These calculated values have been blurred a little, so none is exact

With approximate HSE06, we obtain for a nearest-neighbor pair of a N atom occupying an O site and a Ca_La substitution in rhombohedral LaAlO3 a thermodynamic +4/+3 level above the valence band of 0.67 eV.
With approximate HSE06, we obtain for the 1NN complex of substitutional Y on the Hf site with La on the Hf sublattice in HfO2 [Pca21] a binding energy (positive if they attract) (Fermi level at the conduction band's bottom) of -0.24 eV.
Calculations on Si on In's site next to Si on In's site in zinc-blende InP with approximate HSE06 yield a binding energy (positive if they attract) (between neutral defects) of -0.14 eV.
With approximate r2SCAN, we obtain for interstitial Ge diffusion in CaF2 [Fm-3m] (fluorite-type, charge 0) a rate-limiting migration barrier (in all three dimensions) of 0.42 eV.
With approximate HSE06, we obtain for Cd on Ga's site next to S on N's site in wurtzite GaN a complex binding energy, Cd_Ga(0) + S_N(+1) → Cd_Ga–S_N(+1) of 0.1 eV.
With approximate r2SCAN, we obtain for Ru atom at an interstitial site carrying total charge +2 in YOF [R-3m] (rhombohedral) (remark: r2SCAN's barrier changed by +0.42 eV from the smaller supercell to the larger, so it may not be converged in the cell's size; In r2SCAN the search met a form with two or more host atoms on other elements' sites, 3.0 eV under the path's top; If the spin changes on the way, to 2 unpaired electrons, the barrier in r2SCAN could be as low as 4.18 eV; If the spin changes on the way, to 2 unpaired electrons, the barrier in HSE06 could be as low as 4.18 eV) an activation energy for migration (within the (0 0 1) plane) of 5.19 eV.
Calculations on the Si_Al-Ti_Al pair in α-Al2O3 with approximate HSE06 yield a thermodynamic charge transition level (+2/+1) from the valence band of 3.08 eV.
Calculations on one Ga atom in place of a host Si atom adjacent to one C atom in place of a host Si atom in 4H-SiC [P63mc] with approximate HSE06 yield a complex binding energy, C_Si(0) + Ga_Si(0) → C_Si–Ga_Si(0) of -0.08 eV.
Calculations on one N atom in place of a host O atom adjacent to Ga at a site normally held by Zr in monoclinic ZrO2 [P21/c] with approximate HSE06 yield a charge-neutral pair binding energy of 2.3 eV.
Calculations on a single C atom replacing B and the C_B substitutional defect side by side in h-BN [P63/mmc] with approximate HSE06 yield a +2/+1 ionization level above the VBM of 1.46 eV.
With approximate HSE06, we obtain for a B_Ge substitution beside As substituting for Ge in diamond-cubic Ge [Fd-3m] a binding energy evaluated at mid-gap of -0.17 eV.
With approximate HSE06, we obtain for Te(As) diffusing via V(As) in the -2 charge state in GaAs [F-43m] (zinc-blende) a kinetic barrier to long-range diffusion (in all three dimensions) of 3.16 eV.
Calculations on the nearest-neighbour pair of a single Zr atom replacing Sc and a vacancy left by a missing Sc atom in bixbyite Sc2O3 with approximate HSE06 (remark: the host may rearrange around Zr_Sc–v_Sc(+2); the host may rearrange around Zr_Sc–v_Sc(+1)) yield a (+2/+1) level measured from the valence band maximum of 0.85 eV.
With approximate HSE06, we obtain for Sb on the Sn sublattice and Ga at a site normally held by Sn side by side in rutile SnO2 a charge-conserving binding energy for Ga_Sn(-1) + Sb_Sn(+1) → Ga_Sn–Sb_Sn(0) of 0.03 eV.
Calculations on mobile interstitial Al in the +3 charge state in Hf0.5Zr0.5O2 in hafnia's polar orthorhombic form, with Hf and Zr in alternate (001) planes with approximate HSE06 yield a long-range migration barrier (along [1 0 0]) of 2.4 eV.
With approximate HSE06, we obtain for a nearest-neighbor pair of a V_Si vacancy and P at a Si site in β-Si3N4 [P63/m] (remark: the host may rearrange around P_Si–v_Si(-1); the host may rearrange around P_Si–v_Si(-2); P_Si–v_Si can rearrange into a lower defect) a E(-1/-2) − E_VBM of 2.36 eV.
Calculations on a complex of the W_Mo substitutional defect and C occupying one S site at nearest-neighbour separation in bulk 2H-MoS2 with approximate HSE06 (remark: at or just beyond a band edge in HSE06) yield a depth of the -1/-2 level below the CBM of 0.16 eV.
Calculations on vacancy-mediated indium diffusion in Ag [Fm-3m] (fcc, on Ag's site, paired with a vacancy of Ag) with approximate r2SCAN yield a rate-limiting migration barrier (in all three dimensions) of 0.9 eV.
Calculations on N on O's site next to a vacancy of O in zircon, ZrSiO4 with approximate HSE06 yield a +3/+2 transition level relative to the CBM (downward) of 5.18 eV.
With approximate HSE06, we obtain for interstitial Zr, q = 0 in zinc-blende BAs a diffusion barrier (in all three dimensions) of 2 eV.
With approximate HSE06, we obtain for a Bi atom occupying a Si site paired with interstitial Ni in silicon a complex binding energy, Bi_Si(+1) + Ni_i(0) → Bi_Si–Ni_i(+1) of -0.13 eV.
Calculations on the nearest-neighbour configuration of Si substituting for In and substitutional Si on the In site in c-In2O3 with approximate HSE06 yield a pair binding energy at total charge +3 of 0.74 eV.
With approximate HSE06, we obtain for interstitial Ta atoms carrying total charge +2 in Si2N2O (orthorhombic, unpaired electrons: 3) a rate-limiting migration barrier (along [0 0 1]) of 0.61 eV.
Calculations on the +1 state of the interstitial Mn atom in zinc-blende GaSb (unpaired electrons: 4) with approximate r2SCAN yield an energy barrier for diffusion (excluding formation) (in all three dimensions) of 0.22 eV.